* Mo4Rh3Ir2 (C2/m), Rh_Mo–Mo_Rh double antisite, charge: 0: ML-r²SCAN ΔE for site exchange of a nearby atom pair 0.58 eV
* KAg2GeAs3O11 (Pm), K_Ag–Ag_K double antisite, charge: 0: ML-r²SCAN ΔE for site exchange of a nearby atom pair 0.47 eV
* Sr2Sb2Mo4PbO21 (Pa-3), Mo_Sr–Sr_Mo double antisite, charge: 0: ML-r²SCAN ΔE for site exchange of a nearby atom pair 5.76 eV
* C2H5AgN3O4PS (P-1), N_O–O_N double antisite, charge: 0: ML-r2SCAN+rVV10 ΔE for site exchange of a nearby atom pair 0.84 eV
* CaBiVO5 (C2/m), Bi and V on each other's sites, charge: 0: ML-r²SCAN ΔE for site exchange of a nearby atom pair 2.67 eV
* Y4Al10Zn2Au3 (Cmcm), Zn_Al–Al_Zn double antisite, charge: 0: ML-r²SCAN ΔE for site exchange of a nearby atom pair 0.10 eV
* YVMnSi2 (I-4m2), paired Si-on-V and V-on-Si antisites, charge: 0: ML-r²SCAN ΔE for site exchange of a nearby atom pair 1.96 eV
* La2CuAl (Imm2), La and Al on each other's sites, charge: 0: ML-r²SCAN ΔE for site exchange of a nearby atom pair 1.55 eV
* CaGdPd4Al2 (P-6m2), Ca_Gd–Gd_Ca double antisite, charge: 0: ML-r²SCAN ΔE for site exchange of a nearby atom pair 0.12 eV
* Rb2MgGeSe4 (I-42m), Rb_Mg–Mg_Rb double antisite, charge: 0: ML-r²SCAN ΔE for site exchange of a nearby atom pair 2.61 eV
* Al3AsTe4 (Pm-3m), Al_As–As_Al double antisite, charge: 0: ML-r²SCAN ΔE for site exchange of a nearby atom pair 0.09 eV
* TiTaC2 (P4/mmm), Ta_Ti–Ti_Ta double antisite, charge: 0: ML-r²SCAN ΔE for site exchange of a nearby atom pair 0.01 eV